Estimates, from a fitted model

Columns: ML-estimated formation enthalpy [eV/atom]; ML-estimated shear modulus G [gigapascals]; ML-estimated highest Raman-active frequency [cm⁻¹]; ML-estimated atomic volume [Å³ per atom]
Ag3AsSe4 | -0.11 12 268 24.7
V5Ni4 | -0.17 80 343 12.37
SiTe2H4O10 | -1.5 35 2326 10.41
TlO2 | -0.57 40 635 13.23
AlPd3 | -0.67 59 273 14.33
K2CuSi3Cl16 | -1.5 5.5 590 27.1
PN | -0.02 59 961 13.00
OSe | -0.55 11 676 18.76
K2MnI6 | -1.0 5.7 190 39.3
BaZn4 [Cmcm] | -0.22 23 189 21.9
AlMn2 | -0.20 100 355 12.41
ScBr3 | -2.0 10 283 30.5
Tl21Ni8 [I4_1/a, tetragonal] | 0.06 19 179 22.3
Cs4ScPd2Cl15 | -1.6 6.2 365 29.8
CuS3 | -0.10 21 504 19.23
ON3 [I4_1/a, tetragonal] | 0.38 4.6 2233 13.91
NaSrVO4 | -2.8 33 880 14.28
Cs2Ca2W3O12 | -2.6 20 994 18.12
CrTeO6 [P2_1/c, monoclinic] | -1.3 25 1011 13.87
Zn16S7 | -0.49 28 301 18.60
CuI2 [C2/m] | -0.22 8 191 31.9
Ca7Sn2 [Cmmm] | -0.51 17 192 34.5
Mo0.95W0.05N0.86 | -0.46 190 622 10.26
Ga6In5 | -0.01 11 159 22.3